Surrogate-model predictions

Compound & Method & Remark & Work of interfacial separation [J/m²] \\
\hline
hexagonal Co (0001) deposited on CuS (0001) & ML-predicted r²SCAN+rVV10 & - & 2.7 \\
P-6m2 LiPd(0001) on I4/mmm Hf3Te2(001) & ML-predicted r²SCAN+rVV10 & - & 1.3 \\
LiF (100) deposited on TiO$_{2}$ (100) [P4$_{2}$/mnm] & ML-predicted r²SCAN+rVV10 & - & 0.3 \\
YNiBi (100) deposited on Li$_{2}$AgSb (100) & ML-predicted r²SCAN+rVV10 & - & 1.7 \\
Pd$_{3}$S (111) deposited on Lu (10$\bar{1}$0) & ML-predicted r²SCAN+rVV10 & - & 4.6 \\
YCo$_{5}$ (0001) deposited on HfSe$_{2}$ (0001) & ML-predicted r²SCAN+rVV10 & this method failed a lab check: work of separation & 1.4 \\
RhSi (100) deposited on Bi$_{4}$Ge$_{3}$O$_{12}$ (100) & ML-predicted r²SCAN+rVV10 & this method failed a lab check: work of separation & 1.4 \\
cubic CuI (100) deposited on CdZnTe$_{2}$ (001) [zincblende (100)] & ML-predicted r²SCAN+rVV10 & - & 0.7 \\
RhSi (100) deposited on Hf (10$\bar{1}$0) & ML-predicted r²SCAN+rVV10 & - & 3.9 \\
P4/mmm FePt(001) on Fm-3m CeO2(111) & ML-predicted r²SCAN+rVV10 & this method failed a lab check: work of separation & 2.5 \\
Pm-3m YbHg(111) on Fm-3m ScS(100) & ML-predicted r²SCAN+rVV10 & - & 1.1 \\
CuAu$_{3}$ (100) deposited on cubic ZnS (100) & ML-predicted r²SCAN+rVV10 & this method failed a lab check: work of separation & 1.3 \\
RhSi (100) deposited on AuI (001) & ML-predicted r²SCAN+rVV10 & this method failed a lab check: work of separation & 0.5 \\
Pm-3m ScRh3(100) on P63/mmc WS2(0001) & ML-predicted r²SCAN+rVV10 & this method failed a lab check: work of separation & 1.6 \\
YZn (110) deposited on ScNiBi (110) & ML-predicted r²SCAN+rVV10 & this method failed a lab check: work of separation & 2.3 \\
hexagonal Co (10$\bar{1}$0) deposited on LaTe (100) & ML-predicted r²SCAN+rVV10 & - & 2.1 \\